Estimated by a model fitted to DFT

Calculations on VB₂ (101̄2) grown on MoC (101̄0) with surrogate r²SCAN+rVV10 yield a W_sep of 4.32 J/m^2. Calculations on the orthorhombic perovskite-structured LaGaO₃ (100)/Pt (111) interface with surrogate r²SCAN+rVV10 (remark: this method failed a lab check: a work of adhesion's change between two substrates) yield a W_sep of 1.44 J/m^2.